formula  space group  method  hole effective mass along the c axis [m_0]
Re(NH3)CN  Pbcm  ML-r²SCAN+rVV10  0.97
K3Mg(CO3)(AsO4)  Pmmn  ML-DFT (r2SCAN)  19.3
AuAsO2  R-3m  ML-DFT (r2SCAN)  0.89
C12H13NO2  P21  ML-DFT (r2SCAN)  7.3
Y2SiMoO8  I-4  ML-DFT (r2SCAN)  11.1
Be2Y2O5  P4_2/m  ML-DFT (r2SCAN)  1.34
ZnCoF4  P21/c  ML-r²SCAN+U  13.6
GaCaO2  C2/m  ML-DFT (r2SCAN)  0.79
Fe2HfSr19P6N10  Amm2  ML-DFT (r2SCAN)  3.1
SnCo3Zn6Ti2Te3O22  R3  ML-r²SCAN+U  10.1
RbSrLi3RuN6  P21  ML-DFT (r2SCAN)  7.7
Ag4CuF6  P4/mnc  ML-DFT (r2SCAN)  6.2
WInScO6  P-31c  ML-DFT (r2SCAN)  1.57
MgV2O8Se  Pnma  ML-DFT (r2SCAN)  9.2
Bi3AsTe6  R3m  ML-r²SCAN+rVV10  0.59
La3GaO6  Cmc21  ML-DFT (r2SCAN)  2.52